Machine-learning estimates, not calculations

zinc oxide ZnO, Cr–Mg defect pair (Cr_i–Mg_Zn)
functional: ML-estimated HSE06
binding energy (positive if they attract) (Mg_Zn(0) + Cr_i(+3) → Mg_Zn–Cr_i(+3)): -0.02 eV

monoclinic ZrO2 (space group P2_1/c), F–Cl defect pair (F_i–Cl_i)
functional: ML-predicted HSE06
binding energy (positive if they attract) (Cl_i(+1) + F_i(0) → Cl_i–F_i(+1)): 1.02 eV

GaAs (space group F-43m), Pd migration by the interstitial mechanism, zinc-blende, charge +1
functional: ML-HSE06
migration barrier: 0.24 eV

alpha-Al2O3 (space group R-3c), Cl–Be defect pair (ClO–BeAl)
functional: estimated HSE06
binding energy (positive if they attract) (between neutral defects): 8.47 eV

β-Si3N4 (space group P6_3/m), Al–Ag defect pair (AlSi–AgSi)
functional: estimated HSE06
binding energy (positive if they attract) (Ag_Si(+1) + Al_Si(0) → Ag_Si–Al_Si(+1)): 0.37 eV

HfZrO4 (space group Pc), S on O's site next to interstitial Co, an ordered alloy
functional: estimated HSE06
remark: shallow levels aren't counted
transition level above valence band (+8/+7): 0.3 eV

monoclinic HfO2 (space group P2_1/c), Ni–Cu defect pair (Ni_i–Cu_i)
functional: estimated HSE06
remark: shallow levels aren't counted
transition level above valence band (+5/+4): 0.64 eV

2H-MoS2 (space group P6_3/mmc), Zr–Sr defect pair (ZrMo–SrMo)
functional: ML-HSE06
binding energy (positive if they attract) (Sr_Mo(0) + Zr_Mo(-2) + 2 h⁺ → Sr_Mo–Zr_Mo(0)): 1.08 eV

diamond cubic Si (space group Fd-3m), Ag on Si's site next to B on Si's site
functional: ML-HSE06
binding energy (positive if they attract) (Fermi level at mid-gap): 0.27 eV

cubic Y2O3 (space group Ia-3), Y–Ag defect pair (Y_i–Ag_Y)
functional: ML-estimated HSE06
binding energy (positive if they attract) (Ag_Y(-2) + Y_i(+3) → Ag_Y–Y_i(+1)): 2.88 eV

Sc2O3 (space group Ia-3), Be migration by the vacancy mechanism, bixbyite, on Sc's site, paired with a vacancy of Sc, charge -4
functional: ML-estimated r2SCAN
migration barrier: 1.96 eV

Ge, Zn–In defect pair (ZnGe–InGe)
functional: surrogate HSE06
binding energy (positive if they attract) (In_Ge(-1) + Zn_Ge(-2) + 2 h⁺ → In_Ge–Zn_Ge(-1)): 0.06 eV

bixbyite In2O3, vacancy–I defect pair (VO–IO)
functional: ML-estimated HSE06
binding energy (positive if they attract) (I_O(+3) + v_O(+2) → I_O–v_O(+5)): -0.92 eV

tungsten sulfide WS2 (space group P6_3/mmc), P hopping between interstitial positions, bulk 2H, singly positive
functional: ML-HSE06
migration barrier: 0.93 eV

alpha-quartz SiO2 (space group P3221), Nb on Si's site next to interstitial Na
functional: ML-HSE06
remark: shallow levels aren't counted
transition level above valence band (0/-2): 7.38 eV

C (space group Fd-3m), Si on C's site next to Sn on C's site
functional: ML-predicted HSE06
binding energy (positive if they attract) (Fermi level at the conduction band's bottom): -3.18 eV

zinc-blende ZnS (space group F-43m), Ag on Zn's site next to P on Zn's site
functional: ML-predicted HSE06
binding energy (positive if they attract) (Ag_Zn(-1) + P_Zn(-1) → Ag_Zn–P_Zn(-2)): -0.14 eV

4H-SiC (space group P63mc), Bi on Si's site next to Sc on Si's site
functional: surrogate HSE06
binding energy (positive if they attract) (Bi_Si(+1) + Sc_Si(0) → Bi_Si–Sc_Si(+1)): 0.1 eV

tin oxide SnO (space group P4/nmm), Fe hopping between interstitial positions, tetragonal, singly positive
functional: ML-r2SCAN
migration barrier: 0.56 eV

ZrSiO4 (space group I4_1/amd), O-vacancy-assisted migration of O-site S, zircon-type, net charge 0
functional: ML-predicted r2SCAN
migration barrier: 3.9 eV

quartz-type GeO2, Zr–F defect pair (ZrGe–FO)
functional: ML-HSE06
binding energy (positive if they attract) (F_O(-1) + Zr_Ge(0) → F_O–Zr_Ge(-1)): 0.53 eV

c-BAs, Ti–N defect pair (TiB–NAs)
functional: ML-predicted HSE06
binding energy (positive if they attract) (Fermi level at the conduction band's bottom): 1.58 eV

sinoite (Si2N2O), complex formed by a vanadium interstitial defect and Si-site Mn
functional: surrogate HSE06
binding energy (positive if they attract) (Fermi level at mid-gap): 2.5 eV

CdTe (space group F-43m), W migration by the interstitial mechanism, zinc-blende, charge +2
functional: ML-predicted r2SCAN
migration barrier: 1.08 eV

β-Ga2O3, complex formed by a vanadium interstitial defect and a missing Ga atom
functional: ML-predicted HSE06
remark: shallow levels aren't counted
transition level below conduction band (0/-1): 1.48 eV

zircon-type HfSiO4, As–Ag defect pair (AsSi–AgHf)
functional: ML-estimated HSE06
remark: shallow levels aren't counted
transition level above valence band (+1/0): 0.41 eV

hexagonal La2O3 (space group P-3m1), Zr–F defect pair (ZrLa–FO)
functional: ML-predicted HSE06
remark: shallow levels aren't counted
transition level above valence band (+2/0): 4.69 eV

zinc-blende GaP (space group F-43m), S on P's site next to interstitial C
functional: surrogate HSE06
remark: shallow levels aren't counted
transition level above valence band (0/-1): 1.16 eV

anatase TiO2, Y–Ga defect pair (YTi–GaTi)
functional: ML-HSE06
binding energy (positive if they attract) (Fermi level at the host's own trapped hole's level): 0.5 eV

wurtzite AlN (space group P63mc), Sn on Al's site next to a vacancy of Al
functional: estimated HSE06
binding energy (positive if they attract) (Sn_Al(+1) + v_Al(-2) → Sn_Al–v_Al(-1)): 1.41 eV

tetragonal SrTiO3 (space group I4/mcm), Li on Sr's site next to Nb on Ti's site
functional: ML-estimated HSE06
binding energy (positive if they attract) (Li_Sr(-1) + Nb_Ti(+1) → Li_Sr–Nb_Ti(0)): 0 eV

gallium nitride GaN, O–In defect pair (O_i–In_Ga)
functional: ML-estimated HSE06
binding energy (positive if they attract) (In_Ga(0) + O_i(+1) → In_Ga–O_i(+1)): -0.1 eV